We used a machine-learned model to estimate what the named method would give for every value below; these are not calculations or measurements. Some random noise has been added.

For a system consisting of Ta at an interstitial site placed at the Cr3Si (A15)-on-Si(110) interface (remark: an idealized interface), the ML-r2SCAN minimum segregation energy (interface minus semiconductor interior, at the most favourable site) is about -3.1 eV.
With exchange and correlation described by ML-r2SCAN, the work of separation (relaxed separated slabs minus the joined interface, per unit area, with the impurity on its preferred side) for the Al3Sc(111)/TiSi2(111) (C54 structure) boundary decorated with a sheet density of 8.9e14 Cl atoms per cm² (remark: not checked against measurements) is 0.07 J/m².
The ML-r2SCAN+rVV10 functional places the interfacial work of separation for the interface between NiAl(110) and bixbyite-type Sc2O3(110) containing H at an areal density of 13.2 nm^-2 (remark: this method failed a lab check: a work of adhesion's change between two substrates) at 0.9 J/m².
According to ML-HSE06, the cluster binding energy (isolated neutral vacancy and dopants minus the neutral cluster) for a vacancy decorated with one In and one As on adjacent substitutional sites in silicon equals 4.0 eV.
